{"formula": "K2AgAlSbAs", "sg": "C2/m, monoclinic", "xc": "ML-DFT-HSE06", "estimated band gap [eV]": 1.11}
{"formula": "LaSb3O9", "sg": "Cmcm, orthorhombic", "xc": "ML-DFT-HSE06", "estimated band gap [eV]": 3.55}